Estimates for ideal, clean interfaces

surrogate r2SCAN+rVV10 predicts that Pm-3n V3Si(111) on P63/mmc Ru(0001) has a work of separation of 5.1 J/m².
surrogate r2SCAN+rVV10 predicts that P4/mmm Ba2Nb5O9(001) on top of Fddd SrN6(001) (remark: this method failed a lab check: work of separation) has a work of separation of 1 J/m².